The following values are all machine-learning estimates of the named functional's results, rather than calculations or measurements. Some random noise has been added.

What does estimated HSE06 give for the binding energy (positive if they attract) (between neutral defects) of a Cu–Li defect pair (Cu$_{Ge}$–Li$_{Ge}$) in zinc-blende Si$_{0.5}$Ge$_{0.5}$ (chemically ordered alloy)? about 0.5 eV.
With exchange and correlation described by estimated HSE06, the capture energy (drop in energy on adding one neutral interstitial to the neutral cluster) for the complex formed when an extra Ag atom between lattice sites joins a vacancy decorated with one In on adjacent substitutional sites in Ge is 2.7 eV.
For the interstitial trapping energy (energy before capture minus energy after, neutral charge states throughout) of a vacancy whose nearest neighbours include three In in diamond-cubic Ge (Fd-3m) with a single H interstitial attached, estimated HSE06 yields 1.8 eV.
For a ruthenium interstitial paired with iron replacing silicon in zinc-blende Si₀.₅Ge₀.₅ (ordered alloy structure), estimated HSE06 gives the binding energy (positive if they attract) (between neutral defects) as 2.0 eV.
We report the estimated HSE06 binding energy for neutral defects (> 0 is attractive) for the Zr_Si–Al_i pair in diamond cubic silicon as 1.22 eV.
Modelling the vacancy-centred GaIn2V cluster in diamond-cubic Ge (Fd-3m) (remark: all defects neutral) with estimated HSE06, one finds that the total binding energy is about 2.6 eV.
Next is the Cl-H pair (Cl_Si–H_i) in Si, where estimated HSE06 puts the complex binding energy (positive if bound) for neutral pair from neutral constituents at 2.10 eV.
The estimated HSE06 value of the total vacancy-dopant binding energy for the dopant-decorated vacancy SnZnV in diamond cubic silicon (Fd-3m) (remark: all defects neutral) is 3.2 eV.
Estimated HSE06 | the Br-vacancy pair (Br_Ge–V_Ge) in zinc blende GeSi (an ordered alloy) | binding energy for neutral pair from neutral constituents (energy cost of separating the pair) | 2.8 eV
The estimated HSE06 data give the binding energy (positive if they attract) (between neutral defects) for interstitial Ag next to interstitial Zn in zinc-blende SiGe (F-43m, an ordered alloy) as about 0.4 eV.
With estimated HSE06, the total binding energy (energy released on assembling the neutral cluster from isolated neutral defects) for the ZnB3V complex in Si is 3.73 eV.
Note on a pair made of a Zr atom occupying a Si lattice site and a Ni atom occupying a Si lattice site in zincblende GeSi (modeled as an ordered alloy): binding energy (positive if they attract) (between neutral defects) with estimated HSE06 is 1.0 eV.
Going by estimated HSE06, the total association energy (energy released when the vacancy and all dopants come together, all species neutral) for a cluster of two Se and one Te substituted next to a vacancy in diamond cubic Si (Fd-3m) should be 8.0 eV.
Our estimated HSE06 estimate of the overall cluster binding energy (all species neutral, positive when more stable than the fully separated parts) for a dopant-vacancy complex of composition Al3GaV in α-germanium is 2.5 eV.
Method: estimated HSE06; property: binding energy (positive if they attract) (between neutral defects); structure: F on Si's site next to Zn on Si's site in diamond cubic Si (Fd-3m); value: about 2.21 eV.
